Approximate values: calculated results with some random noise added.

In the case of the S-S pair (S_O–S_O) in monoclinic HfO2 (P2_1/c) (remark: a level of S_O–S_O may be missing), the ε(2+/0) − E_v from approximate DFT-HSE06 is about 2.05 eV.
If approximate DFT-r2SCAN is used for the vacancy-O pair (V_N–O_N) in hexagonal BN (remark: O_N–v_N(+1) has rearranged away from the named sites; O_N–v_N can rearrange into a lower defect), the resulting ε(2+/+) − E_v is about 1.43 eV.
Note that the approximate DFT-r2SCAN ε(+/0) − E_v for C on N's site next to O on N's site in Si2N2O (Cmc21) (remark: C_N–O_N(0) has rearranged away from the named sites) is about 1.0 eV.
When a Ti-on-Si substitution in beta-Si3N4 is treated with approximate PBE0, the ε(0/-) − E_v is about 3.9 eV.
With exchange and correlation described by approximate PBE0, the ε(2+/+) − E_v for the H-La pair (H_i–La_Hf) in monoclinic HfO2 (remark: the host may rearrange around La_Hf–H_i(+2)) is 0.3 eV.
Note that the approximate DFT-HSE06 ε(-/2-) − E_v for the Nb-Ca pair (Nb_Hf–Ca_Hf) in baddeleyite-type HfO2 is about 4.00 eV.
Evaluating the ε(0/2-) − E_v for the La-La pair (La_Hf–La_Hf) in ferroelectric orthorhombic HfO2 with approximate PBE0 gives 1.43 eV.
Estimated ε(0/-) − E_v for S on O's site next to Zr on Hf's site in monoclinic HfO2 (P21/c) (approximate DFT-r2SCAN): 4.35 eV.
For reference, the approximate DFT-HSE06 ε(2+/+) − E_v for the N-Ga pair (N_O–Ga_Al) in sapphire (Al2O3) is 1.02 eV.
For the H-C pair (H_i–C_O) in cubic In2O3 (remark: the host may rearrange around C_O–H_i(+5); C_O–H_i(+5) may not be converged; the host may rearrange around C_O–H_i(+3)), we find the approximate DFT-HSE06 ε(5+/3+) − E_v to be about 1.52 eV.
Method: approximate DFT-r2SCAN; property: ε(+/-) − E_v; structure: the F-Sc pair (F_i–Sc_Ga) in wurtzite GaN (P6_3mc) (remark: Sc_Ga–F_i(+1) can rearrange into a lower defect; Sc_Ga–F_i can rearrange into a lower defect; the host may rearrange around Sc_Ga–F_i(+1)); value: about -0.13 eV.
In this work, the ε(+/0) − E_v for the Li-Ga pair (Li_i–Ga_As) in zinc-blende GaAs (F-43m) at the approximate DFT-r2SCAN level is about -0.52 eV.
What does approximate DFT-HSE06 give for the ε(+/0) − E_v of the Fe-Zn pair (Fe_i–Zn_Si) in diamond cubic Si (Fd-3m) (remark: at or just beyond a band edge in HSE06)? about 0.05 eV.
As for the Mo-F pair (Mo_In–F_O) in bixbyite In2O3, the ε(4+/3+) − E_v with approximate PBE0 comes out at about 1.40 eV.
We report the approximate PBE0 ε(+/0) − E_v for the Mg-Ag pair (Mg_Zn–Ag_Zn) in zincite (ZnO) as about 1.1 eV.
The ε(2+/+) − E_v for the vacancy-vacancy pair (V_O–V_Hf) in ferroelectric orthorhombic HfO2 (remark: the host may rearrange around v_Hf–v_O(+2); a lower state of v_Hf–v_O(+2) may be missing; the host may rearrange around v_Hf–v_O(+1)), according to approximate DFT-HSE06, is 1.32 eV.
According to approximate DFT-r2SCAN, the ε(2+/2-) − E_v for N on Te's site next to P on Te's site in ZnTe (F-43m) (remark: the host may rearrange around N_Te–P_Te(+2)) equals 0.4 eV.
